Predictions of a model fitted to DFT (not calculations)

Calculations on melt-quenched amorphous germanium-arsenic-tellurium-selenium (50 at.% Ge, 8 at.% As, 29 at.% Te and 13 at.% Se) with ML-r2SCAN (remark: a learned potential made the glass) yield a total dielectric constant (electronic + ionic) of 26.5.

Calculations on melt-quenched amorphous hafnium-arsenic-tellurium-selenium (21 at.% Hf, 34 at.% As, 29 at.% Te and 16 at.% Se) with ML-r2SCAN (remark: a learned potential made the glass) yield a total dielectric constant (electronic + ionic) of 20.0.

With ML-r2SCAN, we obtain for melt-quenched amorphous Si<sub>21</sub>Sr<sub>8.4</sub>Al<sub>5.7</sub>Ca<sub>3</sub>O<sub>61.9</sub> (remark: a learned potential made the glass) a total dielectric constant (electronic + ionic) of 7.34.

Calculations on melt-quenched amorphous silicon-phosphorus-hydrogen (25 at.% Si, 62 at.% P and 13 at.% H, 2.672 g/cm3) with ML-r2SCAN (remark: a learned potential made the glass) yield a total dielectric constant (electronic + ionic) of 16.2.

Calculations on melt-quenched amorphous In<sub>17.5</sub>Zn<sub>9.4</sub>Mg<sub>9</sub>W<sub>4.9</sub>O<sub>59.3</sub> with ML-r2SCAN (remark: a learned potential made the glass) yield a total dielectric constant (electronic + ionic) of 15.5.

Calculations on melt-quenched amorphous germanium-silicon-arsenic (34 at.% Ge, 13 at.% Si and 53 at.% As) with ML-r2SCAN (remark: a learned potential made the glass) yield a total dielectric constant (electronic + ionic) of 17.8.

Calculations on melt-quenched amorphous Bi<sub>25.2</sub>La<sub>14.8</sub>O<sub>60</sub> with ML-r2SCAN (remark: a learned potential made the glass) yield a total dielectric constant (electronic + ionic) of 22.6.

Calculations on melt-quenched amorphous Ta<sub>13.2</sub>B<sub>11.9</sub>Zr<sub>7.9</sub>O<sub>66.9</sub> with ML-r2SCAN (remark: a learned potential made the glass) yield a total dielectric constant (electronic + ionic) of 13.5.